Estimates for ideal, clean interfaces

According to estimated r2SCAN+rVV10, monoclinic Bi2In4S9 (100) with a fcc Pd (110) overlayer (remark: this method failed a lab check: work of separation) has a work of separation W_sep of 1.44 J m-2.
At the estimated r2SCAN+rVV10 level, tetragonal TiAlN2 (001) [rock salt (100)] with a B2 ErMg (110) overlayer shows a work of separation W_sep of 2.25 J m-2.
At the estimated r2SCAN+rVV10 level, D022 NbGa3 (112) with a hexagonal Nd (0001) overlayer shows a work of separation W_sep of 2.68 J m-2.
According to estimated r2SCAN+rVV10, cubic Ag2O (110) with a cubic CuCl (110) overlayer has a work of separation W_sep of 0.65 J m-2.
According to estimated r2SCAN+rVV10, fcc Au (110) with an orthorhombic Fe3Al2Si4 (021) overlayer has a work of separation W_sep of 2.84 J m-2.
At the estimated r2SCAN+rVV10 level, the CuPd (110)/fluorite-structured BaF2 (111) interface (remark: this method failed a lab check: a work of adhesion's change between two substrates) shows a work of separation W_sep of 0.63 J m-2.
According to estimated r2SCAN+rVV10, R-3m Pt2Te3(0001) on Cmcm TiSi2(021) has a work of separation W_sep of 0.75 J m-2.
According to estimated r2SCAN+rVV10, tetragonal FePd (101) with a rhombohedral Zr3O (10-11) overlayer has a work of separation W_sep of 3.33 J m-2.
At the estimated r2SCAN+rVV10 level, cubic TmMg (100) with a tetragonal MoO2 (101) overlayer shows a work of separation W_sep of 4.2 J m-2.
At the estimated r2SCAN+rVV10 level, hexagonal Sr (0001) with an orthorhombic MoP2 (021) overlayer shows a work of separation W_sep of 1.95 J m-2.
According to estimated r2SCAN+rVV10, I4/mmm WSi2(001) on Pm-3m LaSn3(111) has a work of separation W_sep of 1.93 J m-2.
At the estimated r2SCAN+rVV10 level, tetragonal Dy2O2Te (101) with a tetragonal WSi2 (110) overlayer (remark: this method failed a lab check: work of separation) shows a work of separation W_sep of 1.3 J m-2.
According to estimated r2SCAN+rVV10, face-centered cubic Ni (111) with a cubic TmAu (111) overlayer has a work of separation W_sep of 3.25 J m-2.
At the estimated r2SCAN+rVV10 level, orthorhombic ZnSiN2 (100) with a monoclinic Pt6Si5 (001) overlayer (remark: this method failed a lab check: work of separation) shows a work of separation W_sep of 2.31 J m-2.
According to estimated r2SCAN+rVV10, cubic YB6 (110) with a cubic Co2MnGa (100) overlayer has a work of separation W_sep of 4.15 J m-2.
According to estimated r2SCAN+rVV10, orthorhombic LaYO3 (001) with a hexagonal NbSe2 (0001) overlayer (remark: this method failed a lab check: work of separation) has a work of separation W_sep of 0.75 J m-2.
According to estimated r2SCAN+rVV10, B2 HoRh (110) with a tetragonal Ni2B (110) overlayer has a work of separation W_sep of 3.59 J m-2.
According to estimated r2SCAN+rVV10, trigonal SrMg2N2 (10-11) with an AlB2-type ThNi2 (0001) overlayer (remark: this method failed a lab check: work of separation) has a work of separation W_sep of 1.9 J m-2.
According to estimated r2SCAN+rVV10, tetragonal MnIr (110) with a fluorite-type DyH2 (111) overlayer has a work of separation W_sep of 2.77 J m-2.
According to estimated r2SCAN+rVV10, P4/nmm BiOF(001) on Pnma CaTiO3(010) has a work of separation W_sep of 1.53 J m-2.
At the estimated r2SCAN+rVV10 level, cubic LiZn (110) with a cubic FeNi3 (111) overlayer shows a work of separation W_sep of 3.21 J m-2.
At the estimated r2SCAN+rVV10 level, cubic NiAl (110) with a cubic SrTl (111) overlayer shows a work of separation W_sep of 1.73 J m-2.
According to estimated r2SCAN+rVV10, Fm-3m Co2FeAl(110) on Pnma CaSnO3(001) (remark: this method failed a lab check: work of separation) has a work of separation W_sep of 2.19 J m-2.
According to estimated r2SCAN+rVV10, the Rh (111)/aluminium diboride-structured MgB2 (10−11) interface (remark: this method has passed no lab check, and failed one on pairs that react) has a work of separation W_sep of 4.2 J m-2.
At the estimated r2SCAN+rVV10 level, the Ca (111)/ζ-Fe2N-structured W2C (101) interface (remark: this method has passed no lab check, and failed one on pairs that react) shows a work of separation W_sep of 2.48 J m-2.
According to estimated r2SCAN+rVV10, hexagonal Sr (10-10) with a tetragonal BaNb4O6 (001) overlayer has a work of separation W_sep of 2.21 J m-2.
According to estimated r2SCAN+rVV10, perovskite GdScO3 (100) with a cubic GaN (110) overlayer has a work of separation W_sep of 2.01 J m-2.
According to estimated r2SCAN+rVV10, orthorhombic AgCu2PS4 (010) with an orthorhombic VB (010) overlayer (remark: this method failed a lab check: work of separation) has a work of separation W_sep of 2.85 J m-2.
At the estimated r2SCAN+rVV10 level, Pm-3m YbPd(111) on P3221 SiO2(10-10) (remark: this method failed a lab check: work of separation) shows a work of separation W_sep of 2.68 J m-2.
At the estimated r2SCAN+rVV10 level, rhombohedral B13C2 (01-15) with a hexagonal SrPd5 (10-10) overlayer shows a work of separation W_sep of 3.72 J m-2.
At the estimated r2SCAN+rVV10 level, I4/mmm SnF4(001) on P4mm PbTiO3(100) shows a work of separation W_sep of 0.71 J m-2.
According to estimated r2SCAN+rVV10, the Mo (110)/C40-structured VSi2 (11−21) interface (remark: this method has passed no lab check, and failed one on pairs that react) has a work of separation W_sep of 4.41 J m-2.